# Learned estimates of DFT results for known or invented materials

| Formula | Symmetry | Case | Method | Remark | Result |
|---|---|---|---|---|---|
| Mg₃InTe₄ | I4̄2m, no. 121 | (100) facet | ML-r2SCAN+rVV10 | - | surface formation energy 0.38 J m-2 |
| GaAs/In₀.₁₂₅Al₀.₇₅Ga₀.₁₂₅P interface grown on AlP₀.₆₈₇₅Sb₀.₃₁₂₅(001) | - | - | ML-HSE06+SOC | this method failed a lab check | valence-band edge of GaAs above that of In₀.₁₂₅Al₀.₇₅Ga₀.₁₂₅P 0.76 eV |